Estimated by a model fitted to DFT

{"compound": "HgIn (10-14)/NiS (11-20) interface", "method": "ML-estimated r2SCAN+rVV10", "work of separation (WoS) [J/m2]": 1.31}
{"compound": "YPd3 (111)/Pd2Ge (11-21) interface", "method": "ML-estimated r2SCAN+rVV10", "work of separation (WoS) [J/m2]": 2.99}
{"compound": "LuMg (110)/ZnF2 (110) interface", "method": "ML-estimated r2SCAN+rVV10", "remark": "this method failed a lab check: work of separation", "work of separation (WoS) [J/m2]": 3.24}
{"compound": "TiSi2 (010) (Cmcm)/Sb2AsS2 (20-1) interface", "method": "ML-estimated r2SCAN+rVV10", "remark": "this method failed a lab check: work of separation", "work of separation (WoS) [J/m2]": 1.44}
{"compound": "Fd-3m Fe3O4(100) on P4/mmm SrNb4O6(001)", "method": "ML-estimated r2SCAN+rVV10", "work of separation (WoS) [J/m2]": 1.91}
{"compound": "P63/mmc Mg(10-11) on Pnnm FeP2(001)", "method": "ML-estimated r2SCAN+rVV10", "remark": "this method failed a lab check: work of separation", "work of separation (WoS) [J/m2]": 2.27}
{"compound": "Hf2Te (001)/LaCuO3 (01-12) interface", "method": "ML-estimated r2SCAN+rVV10", "work of separation (WoS) [J/m2]": 4.84}
{"compound": "Fm-3m LiH(100) on P4/nmm BiOF(001)", "method": "ML-estimated r2SCAN+rVV10", "work of separation (WoS) [J/m2]": 0.57}
{"compound": "Na (110) in contact with La2SiO5 (100) (X1 oxyorthosilicate type)", "method": "ML-estimated r2SCAN+rVV10", "remark": "this method failed a lab check: a work of adhesion's change between two substrates", "interfacial cleavage energy [J/m2]": 0.71}
{"compound": "I-42d CuAlS2(101) on Pnma LaRhO3(001)", "method": "ML-estimated r2SCAN+rVV10", "work of separation (WoS) [J/m2]": 2.04}
{"compound": "SrTe (100)/PbS (100) interface", "method": "ML-estimated r2SCAN+rVV10", "work of separation (WoS) [J/m2]": 0.42}
{"compound": "Sb2Te3 (0001)/CdCN2 (01-12) interface", "method": "ML-estimated r2SCAN+rVV10", "work of separation (WoS) [J/m2]": 0.37}
{"compound": "ThIr5 (10-10)/triclinic HfZrO4 (001) [baddeleyite (001)] interface", "method": "ML-estimated r2SCAN+rVV10", "remark": "this method failed a lab check: work of separation", "work of separation (WoS) [J/m2]": 2.37}
{"compound": "TiAl (101) in contact with YB2 (10−11) (aluminium diboride type)", "method": "ML-estimated r2SCAN+rVV10", "remark": "this method has passed no lab check, and failed one on pairs that react", "interfacial cleavage energy [J/m2]": 2.77}
{"compound": "NbC (100)/RbSmS2 (11-20) interface", "method": "ML-estimated r2SCAN+rVV10", "remark": "this method failed a lab check: work of separation", "work of separation (WoS) [J/m2]": 0.78}
{"compound": "P63mc InN(11-20) on Fm-3m Li2Se(110)", "method": "ML-estimated r2SCAN+rVV10", "work of separation (WoS) [J/m2]": 0.85}